Estimated by a model fitted to DFT

formula & theory & remark & ideal work of separation [J m⁻²] \\
\hline
ZrTe$_3$(10$\bar{1}$) (P2$_1$/m) covered by Ta$_2$B(001) (I4/mcm) & estimated r²SCAN+rVV10 & - & 2.64 \\
P21/c MoO2(10-1) on R-3m SrSn2As2(0001) & estimated r²SCAN+rVV10 & - & 0.42 \\
Ca$_4$Sb$_2$O(001) (I4/mmm) covered by AlTaO$_4$(010) (Pbcn) & estimated r²SCAN+rVV10 & - & 1.5 \\
BaGeF$_6$(10$\bar{1}$0) (R$\bar{3}$m) covered by Gd$_3$NbO$_7$(010) (Cmcm) & estimated r²SCAN+rVV10 & - & 1.14 \\
ThO$_2$(111) (Fm$\bar{3}$m) covered by Ta(111) (Im$\bar{3}$m) & estimated r²SCAN+rVV10 & this method failed a lab check: work of separation & 1.88 \\
Ga$_2$O$_3$(100) (C2/m) covered by HfB$_2$(10$\bar{1}$1) (P6/mmm) & estimated r²SCAN+rVV10 & this method failed a lab check: work of separation & 1.18 \\
TmN(100) (Fm$\bar{3}$m) covered by Mo$_3$Al$_2$C(110) (P4$_1$32) & estimated r²SCAN+rVV10 & this method failed a lab check: work of separation & 2.65 \\
Ti$_5$Si$_4$(001) (P4$_1$2$_1$2) covered by TiSe(10$\bar{1}$0) (P6$_3$/mmc) & estimated r²SCAN+rVV10 & - & 2.61 \\
Ta$_2$AlC(0001) (P6$_3$/mmc) covered by Fe$_2$B(001) (I4/mcm) & estimated r²SCAN+rVV10 & - & 5.58 \\
ZnO(10$\bar{1}$0) (P6$_3$mc) covered by Sr$_2$ZnN$_2$(001) (I4/mmm) & estimated r²SCAN+rVV10 & - & 1.28 \\
Ca$_4$As$_2$O(001) (I4/mmm) covered by LaRu$_2$(111) (Fd$\bar{3}$m) & estimated r²SCAN+rVV10 & this method failed a lab check: work of separation & 1.54 \\
P-3m1 MgBr2(0001) on R-3 YI3(0001) & estimated r²SCAN+rVV10 & - & 0.17 \\